Formula, Space group, Method, Result
Ca12Fe5Pd21Au7, Pmmm, ML-r2SCAN, average acoustic velocity 2.34 km s⁻¹
SrAg2ZrF8, Pmmm, ML-r2SCAN + spin-orbit coupling, VB spin-splitting coefficient α 0.0000 eV Å